# Estimates from a network trained on simulations for real and hypothetical materials (not first-principles results)

BiSc₃(InO₃)₄ (space group R32) by ML-DFT (r2SCAN) → energy separation ΔE to the next valence band 0.742 eV
Ba2LaSc4Nd4S3 (space group P4mm) by ML-DFT (r2SCAN) → cohesive energy 4.47 eV per atom